Rough figures, taken from calculations and perturbed at random.

For Mo solute in Au at 900 K, the approximate r²SCAN ΔG_seg (bulk → GB) is 0.10 eV.
If approximate HSE06 is used for N substituting for As or P at the In₀.₅Ga₀.₅P/GaAs(001) interface (1.56 × 10¹⁴ atoms per square centimeter), the resulting shift of the VBO and CBO (In₀.₅Ga₀.₅P − GaAs) is 0.0 eV.
With the approximate r²SCAN functional, the migration energy (Em) for three-dimensional transport for Be migration by the interstitial mechanism in CdTe (F-43m, zinc-blende, charge +2) works out to about 0.56 eV.
Checked the approximate HSE06 metastable (2+/+) CTL below the CBM for Al_Zn–Sn_Zn in zincite (ZnO) and got about 0.5 eV.
This section concerns a Σ3(112) grain boundary in Cu with S at interstitial site 1 and substitutional O at the tight site, whose segregation energy normalized by the number of defects in approximate r²SCAN is about -0.8 eV.
We report the approximate r²SCAN E(impurity at interface) − E(impurity in bulk Si) for As_Ge or As_Si at the interface between Si and the Si₀.₇₅Ge₀.₂₅(001) substrate (1.66 × 10¹⁴ atoms per square centimeter) (remark: the alloy is an ordered stand-in) as about 0.0 eV.
Approximate r²SCAN (VASP, relaxed, spin orbit: False) | indium replacing silicon at site 4 (surrounded by 1 Ti and 4 Si) in atomic plane 3 of sample 1 of an amorphous Ti₀.₅₀Si₀.₅₀ contact on silicon | ΔE_seg (bulk reference) | -1.3 eV
The table lists the approximate r²SCAN+rVV10 work of interfacial separation for tetragonal ZnSnAs₂(100) grown on cubic Ba₂MgWO₆(100) as 1.0 J/m2.
Using approximate r²SCAN, we find that the upper bound on the 3D migration barrier for Ge migration by the interstitial mechanism in ZrSiO4 (I41/amd, zircon-type, charge +4) (remark: r2SCAN's barrier changed by +0.51 eV from the smaller supercell to the larger, so it may not be converged in the cell's size) is 2.68 eV.
In this work, the migration energy (Em) for three-dimensional transport for Brᵢ diffusion in zinc-blende ZnSe (No. 216, q = -1) at the approximate HSE06 level is 0.52 eV.
The approximate r²SCAN value of the E(interstitial at interface) − E(main interface site) for Cu_i at the Ge/Si(111) heterointerface (1.95 × 10¹⁴ atoms per square centimeter) (remark: another sort of site lies lower) is about -0.01 eV.
Approximate HSE06 (+/0) CTL below the CBM for Cl_C–Ga_Si in 4H-SiC (No. 186): 0.54 eV.
We consider F_O–W_Hf in Hf1 O4 Zr1 (No. 7, alloy with ordered site occupancy), for which the approximate r²SCAN pair binding energy for (F_O-W_Hf)²⁺ from F_O⁺ + W_Hf⁺ (positive = bound) is about -0.4 eV.
